| crystal | functional | unrelaxed work of separation [J/m²] |
|---|---|---|
| nickel ditelluride contact to ML zirconium trisulfide | ML-r2SCAN+rVV10 | 0.30 |